# Surrogate-model predictions (not simulated directly)

We ran ML-DFT-r2SCAN on the AlGaN₂(0001)/Pd₂Si interface and found that its interface energy is 1.75 J/m². When the InGaAs₂(001)/Ru₂B₃ interface is calculated with ML-DFT-r2SCAN, the interface energy is 1.35 J/m². We ran ML-DFT-r2SCAN on the 4H-SiC(0001̄)/VPd₃ interface and found that its interface energy is 0.88 J/m². We ran ML-DFT-r2SCAN on Pt2Si on ZnS(001) and found that its interface energy is 1.27 J/m². When IrTe2 on AlSb(001) is calculated with ML-DFT-r2SCAN, the interface energy is 0.35 J/m². We ran ML-DFT-r2SCAN on the α-Ga₂O₃(0001)/Cr₃Si interface and found that its interface energy is 1.05 J/m². When LaPd5 on AlAs(110) is calculated with ML-DFT-r2SCAN, the interface energy is 0.00 J/m². When the SiGe(001)/ZrSi interface is calculated with ML-DFT-r2SCAN, the interface energy is 1.44 J/m².